Values estimated by a neural network for real and hypothetical materials.

| Formula | Space group | Case | Functional | Result |
|---|---|---|---|---|
| monoclinic Sc2SiO5 | C2/c | at 300 K | ML-DFT-r2SCAN | tunnelling percent of conductivity 21 |
| Nb4InVSe2 | P2/m | - | ML-DFT-r2SCAN | states at Fermi level with spin-orbit coupling 0.53 per eV per atom |
| hexagonal BeMn4N3 | P63/mmc | - | ML-DFT-r2SCAN | states at Fermi level 0.32 per eV per atom |
| tetragonal Mg2ZnBa | I4/mcm | - | ML-DFT-r2SCAN | hydrostatic bulk modulus 27 GPa |